Approximate values from a learned model for real and hypothetical materials

Calculations on RbF (100)/Ge (110), lattice match 2 with ML-r2SCAN+rVV10 with HSE06 band edges yield a valence band offset of the film with respect to the substrate of -3.59 eV. Calculations on the NbS/Si (100) metal-semiconductor junction, with F segregation with ML-DFT-r2SCAN yield an interface energy of -0.22 J m-2. With ML-r2SCAN+rVV10 with HSE06 band edges, we obtain for monolayer HfS$_{2}$/Sb (01$\bar{1}$2) (remark: this method failed a lab check) a Φ$_{Bn}$ of 0.25 eV. With ML-DFT-r2SCAN, we obtain for Dy$_{2}$Mg$_{3}$Zn$_{3}$P$_{6}$ (P6$_{3}$/mmc, hexagonal) (at 300 K) a lattice contribution to thermal conductivity in the isotopically pure limit of 3.6 W/(m·K). With ML-r2SCAN+rVV10 with HSE06 band edges, we obtain for Pm-3m TmAu(110) on Fm-3m PbSe(100) (remark: this method failed a lab check; 4f levels left out) a Φ$_{Bn}$ of -0.29 eV. Calculations on monolayer PdS$_{2}$/Re (0001) with ML-r2SCAN+rVV10 with HSE06 band edges (remark: this method failed a lab check) yield a Φ$_{Bn}$ of 0.92 eV. Calculations on the (0 1 0) facet of Rh$_{5}$IrSe$_{8}$ (P2, monoclinic) with ML-RPBE yield a ΔE_S (RPBE) of -0.07 eV. Calculations on N on O's site in CaAs2O6 (P-31m) (in the growth that favours it most) with ML-r2SCAN with HSE06 band edges (remark: further charges may be stable) yield a defect formation energy E^f for a mid-gap Fermi level of 3.76 eV. With ML-DFT-r2SCAN, we obtain for Th(HSO4)2(SO4) (P-1) a bulk modulus K of 37.6 GPa. Calculations on the Cu$_{3}$Se$_{2}$/Si (100) metal-semiconductor junction with ML-DFT-r2SCAN yield an interface energy of 0.40 J m-2. Calculations on R-3 Y6WO12(10-11) on Fm-3m Mg2Si(111) with ML-r2SCAN+rVV10 (remark: this method failed a lab check) yield a work of separation of 1.28 J m-2. Calculations on SrNi$_{3}$Ge$_{2}$ (C2/m, monoclinic) with ML-DFT-r2SCAN yield a ħω_p of 3.19 eV.